Task: estimate the ML-DFT (r2SCAN) result for hexagonal InRhZn2 in No. 194.
Answer: shear modulus 32.4 GPa

Task: estimate the ML-DFT (r2SCAN) result for MgRhIn2 in Cmcm.
Answer: shear modulus 31.1 GPa

Task: estimate the ML-r2SCAN+rVV10 result for tetragonal Cu2Ir2LaBa in No. 99.
Answer: shear modulus 22.5 GPa

Q: What does ML-DFT (r2SCAN) give for triclinic CrSi11O25 in No. 1?
A: The shear modulus is 28.7 GPa.